Estimates, from a fitted model

Columns: ML-estimated band gap E_g [eV]; ML-estimated Young's modulus [GPa]; ML-estimated characteristic Debye temperature [K]; ML-estimated volume per atom [Å³/atom]; ML-estimated formation enthalpy [eV/at.]
LiNiBSe3 is 1.23 49.5 240 18.4 -0.57
LiCuPO4 is 3.29 115 519 10.3 -2.1
gadolinium manganese vanadium oxide (GdMnVO5) is 2.04 117 409 13.0 -2.9
Fe4EuB3O10 is 2.08 131 464 10.4 -2.3
Li0.45Ag0.05GePb1.75S4 is 2.00 41.5 202 24 -0.57
vanadium manganese oxide (V2.9Mn0.1O7) is 1.76 103 455 12.7 -2.3
Ca4TaAl2S2N5 is 2.89 153 462 15.4 -1.6
Gd2CF2 is 1.17 129 355 15.8 -2.6